Formula	Symmetry	System	Functional	Valence band maximum below the vacuum level [eV]
TiSnO4	Cmmm	(010) surface plane, from the bulk band edges	ML-r2SCAN	7.6